Surrogate-model predictions

With surrogate HSE06 hybrid DFT, we obtain for the N_B-Zr_B associate in hexagonal BN a binding energy of the complex for N_B× + Zr_B× → (N_B–Zr_B)× (energy cost of separating the pair) of 1.82 eV.

With ML-HSE06 hybrid DFT, we obtain for the O_Se-Si_Zn associate in cubic ZnSe a binding energy of the complex for O_Se× + Si_Zn× → (O_Se–Si_Zn)× (energy cost of separating the pair) of 0.71 eV.